{"formula": "rhombohedral Ni9TiV2", "sg": "#166", "xc": "ML-r²SCAN", "E-modulus [GPa]": 269}
{"formula": "monoclinic HfO2", "sg": "#14", "case": "Fe_Hf, in the growth that favours it most", "xc": "ML-r2SCAN with HSE06 band edges", "remark": "further charges may be stable", "defect formation energy ΔH_D,q (q = -1, E_F = E_V) [eV]": 3.76}
{"formula": "monoclinic C4ScVZr2", "sg": "#10", "xc": "ML-r²SCAN", "lowest unscreened intraband plasma energy over electric-field directions [eV]": 3.03}
{"formula": "tetragonal Al8Ge9V3", "sg": "#134", "xc": "ML-r²SCAN", "Pugh's ratio B/G": 1.46}